# Surrogate-model predictions for real and hypothetical materials (not first-principles results)

ML-r2SCAN and HSE06 gives Y2Cu2O5 [Pna21] a largest shear d of 0.88 pC/N.